Estimates for ideal, clean interfaces

* P4/mmm FePd (001) on I4/mmm TiAl3 (001): ML-predicted r²SCAN+rVV10 work of separation 4.81 J/m²
* R-3c LaCuO3 (01-12) on Cmcm SnSe (010): ML-predicted r²SCAN+rVV10 (remark: this method failed a lab check: work of separation) work of separation 1.74 J/m²
* P63/mmc Zr3Al3C5 (0001) on F-43m CdSe (110): ML-predicted r²SCAN+rVV10 (remark: this method failed a lab check: work of separation) work of separation 1.29 J/m²
* P63/mmc AuSn (10-11) on Cmcm Hf3AlN (001): ML-predicted r²SCAN+rVV10 work of separation 2.65 J/m²
* P4/nmm Bi2OS2 (001) on P-3m1 ZrSe2 (0001): ML-predicted r²SCAN+rVV10 work of separation 0.31 J/m²
* Fm-3m YSb(100) on Pm-3m CsBr(110): ML-predicted r²SCAN+rVV10 (remark: this method failed a lab check: work of separation) work of separation 0.28 J/m²
* P63/mmc Be (10-11) on P21/m HfTe3 (001): ML-predicted r²SCAN+rVV10 work of separation 0.76 J/m²
* Fm-3m TaN(100) on Pm-3m TiIr3(100): ML-predicted r²SCAN+rVV10 work of separation 4.64 J/m²
* P63/m Nb3Se4 (10-10) on Pm-3m Ti3AlC (110): ML-predicted r²SCAN+rVV10 work of separation 2.65 J/m²
* Pm-3m CuAu3(100) on Cmc21 MoP2(111): ML-predicted r²SCAN+rVV10 work of separation 2.35 J/m²
* Cmcm TiSi2 (021) on Pm-3m YMg (110): ML-predicted r²SCAN+rVV10 work of separation 2.69 J/m²
* P4/mmm TaRu(110) on I4/mmm In(001): ML-predicted r²SCAN+rVV10 work of separation 2.72 J/m²
* P63/mmc Be(0001) on P63/mmc MnAs(10-10): ML-predicted r²SCAN+rVV10 work of separation 1.74 J/m²
* I4/mmm Ba3In2O6 (001) on Pm-3m RbMnF3 (100): ML-predicted r²SCAN+rVV10 work of separation 1.79 J/m²
* Pbcn MgNb2O6 (100) on R-3 ZnSnF6 (01-12): ML-predicted r²SCAN+rVV10 work of separation 0.66 J/m²
* R-3m PtCoO2 (01-12) on Fm-3m Rh (111): ML-predicted r²SCAN+rVV10 work of separation 2.93 J/m²
* I4/mcm Ta2B(001) on Pa-3 PtP2(100): ML-predicted r²SCAN+rVV10 (remark: this method failed a lab check: work of separation) work of separation 4.25 J/m²
* P-3m1 HfSe2 (0001) on P4/nmm SrTiN2 (001): ML-predicted r²SCAN+rVV10 work of separation 0.63 J/m²
* Im-3m Na (100) on I4/mcm SrS2 (001): ML-predicted r²SCAN+rVV10 (remark: this method failed a lab check: work of separation) work of separation 1.99 J/m²
* Pm-3m Pd3Sn (111) on Pnma LaGaO3 (110): ML-predicted r²SCAN+rVV10 (remark: this method failed a lab check: work of separation) work of separation 0.88 J/m²
* Fm-3m TaC(100) on Fd-3m Bi2Ir2O7(100): ML-predicted r²SCAN+rVV10 work of separation 2.11 J/m²
* P4/mmm CuAu(110) on Fm-3m Ca(111): ML-predicted r²SCAN+rVV10 work of separation 2.62 J/m²
* P-3m1 La2O2Se(01-11) on Cmce KO(110): ML-predicted r²SCAN+rVV10 work of separation 0.67 J/m²
* P-3m1 Ni2In3 (0001) on Pm-3n V3Ge (111): ML-predicted r²SCAN+rVV10 work of separation 2.91 J/m²